Surrogate-model predictions

Crystal & Symmetry & System & Functional & Result \\
\hline
3C-SiC & F-43m & Ru on Si's site next to a vacancy of Si & ML-HSE06 & binding energy in the neutral charge state 1.57 eV \\
monoclinic HfO2 & - & complex of yttrium at a hafnium site and a nickel interstitial & ML-estimated HSE06 & energy gain upon Y_Hf(-1) + Ni_i(+1) → Y_Hf–Ni_i(0) 0.44 eV \\